Estimates from a network trained on simulations (not first-principles results).

Task: estimate the ML-r²SCAN with hybrid band edges result for a-La0.6Ge0.4O1.24N0.31 deposited on 4H-SiC (remark: a learned potential made the glass; this method failed a lab check).
Answer: electron barrier 0.3 eV

Q: What does ML-r²SCAN with hybrid band edges give for a-Mg0.8Ba0.2O deposited on single-layer WS2 (remark: a learned potential made the glass; this method failed a lab check)?
A: The electron barrier is 3.1 eV.

Task: estimate the ML-r²SCAN with hybrid band edges result for a-TiS1.45N0.36 deposited on single-layer WS2 (remark: a learned potential made the glass; this method failed a lab check).
Answer: electron barrier 0.1 eV

Q: What does ML-r²SCAN with hybrid band edges give for a-TiO1.22N0.52 deposited on single-layer WS2 (remark: a learned potential made the glass; this method failed a lab check)?
A: The electron barrier is 0.0 eV.